In place of calculations or measurements, all entries below give a machine-learned model's estimate of what the named method would yield. Some random noise has been added.

As for C at an interstitial site added to a cluster of four Te substituted next to a vacancy in diamond-cubic germanium (No. 227), the interstitial binding energy (relative to the existing neutral cluster and a distant neutral interstitial, positive if bound) with surrogate hybrid DFT (HSE06) comes out at 0.61 eV.
If surrogate DFT (r2SCAN) is used for interstitial Pd placed at the nickel germanide-on-germanium(111) interface (remark: an idealized interface), the resulting segregation energy (negative when the best interface site is more stable than a site inside the semiconductor) is -1.0 eV.
For an overlayer of gold(001) on cobalt monosilicide (110) with H at 8.6 atoms per nm² at the buried interface (remark: not checked against measurements), the relaxed work of separation (cost per unit area of detaching the film, with the impurity on the more favourable face) at the surrogate DFT (r2SCAN) level of theory is about 1.46 J/m².
If surrogate DFT (r2SCAN) is used for the Zn-on-Si substitution sitting between the Sr5Si3 film and the SiGe(001) surface (remark: an idealized interface), the resulting solute segregation energy (energy with the dopant at its preferred interface site less that with it in the semiconductor) is -1.0 eV.
For diamond cubic Si (Fd-3m) containing an extra Sc atom between lattice sites attached to a vacancy decorated with one Se on adjacent substitutional sites, the neutral-interstitial binding energy at the surrogate hybrid DFT (HSE06) level of theory is 3.47 eV.
For W at an interstitial site sitting between the amorphous Zn0.7Zr0.3O1.3 film and the silicon(001) surface (remark: an idealized interface; a learned potential made the glass), the interface segregation energy (lowest-energy interface site minus semiconductor bulk site) at the surrogate DFT (r2SCAN) level of theory is about -0.4 eV.
The table lists the surrogate DFT (r2SCAN) segregation energy (energy change on moving the dopant from inside the semiconductor to its most stable interface site) for a single Te atom replacing Si at the interface of SiGe(001) with an overlayer of titanium digermanide (remark: an idealized interface) as -1.5 eV.
The surrogate r²SCAN+rVV10 value of the relaxed film-substrate work of separation for nickel(111)/baddeleyite-structured zirconia(001) with O at a coverage of 1/3 ML between film and substrate (remark: this method failed a lab check: a work of adhesion's change between two substrates) is 1.2 J/m².
Entry for a P–Sn defect pair (P_Ge–Sn_Ge) in Ge: surrogate hybrid DFT (HSE06) pairing energy (neutral defects, positive if bound) = about 0.93 eV.
Surrogate hybrid DFT (HSE06) | an interstitial Na atom added to a monovacancy with three In substituted in its first shell in diamond cubic Si (Fd-3m) | incremental binding energy (separate cluster and interstitial minus the combined complex, all neutral) | 1.15 eV
For reference, the surrogate hybrid DFT (HSE06) pairing energy for neutral pair from neutral constituents (isolated defects minus complex) for the oxygen-molybdenum pair (O_Ge–Mo_i) in diamond-cubic Ge (#227) is 2.8 eV.
Q: What is the surrogate hybrid DFT (HSE06) binding energy of the complex (isolated defects minus complex) for neutral pair from neutral constituents for Si on the Zn site complexed with Cr in an interstitial position (Si_{Zn}–Crᵢ) in ZnSe? A: about 0.7 eV.
Note on copper(111) deposited over 1/4 ML of H on tin dioxide (101) (remark: not checked against measurements): relaxed work of adhesion with surrogate DFT (r2SCAN) is 0.8 J/m².
The entry for the sulfur–carbon complex (SO–CO) in alpha-aluminium oxide (R3̄c, #167) records the surrogate hybrid DFT (HSE06) E_bind (positive means attraction) for neutral pair from neutral constituents as about 1.0 eV.
The short answer is that the surrogate r²SCAN+rVV10 work of separation (relaxed separated slabs minus the joined interface, per unit area, with the impurity on its preferred side) for ruthenium(0001) on baddeleyite-structured zirconia(-111) with 1.4e15 atoms/cm² of O between them (remark: this method failed a lab check: a work of adhesion's change between two substrates) is 0.5 J/m².
Within surrogate hybrid DFT (HSE06), the binding energy (positive if they attract) (between neutral defects) for the (Mo<sub>i</sub> + Zn<sub>Si</sub>) complex in diamond cubic elemental silicon comes to 2.3 eV.
At the surrogate hybrid DFT (HSE06) level, the pairing energy (positive = bound) for neutral pair from neutral constituents for a pair made of Cu at an interstitial site and P incorporated on the O sublattice in HfO2 (Pca2_1) is 3.96 eV.
